Approximate values from a learned model for real and hypothetical materials (not calculations).

Calculations on La3NiZn in C2/m with ML-r²SCAN yield a ħω_p of 2.34 eV.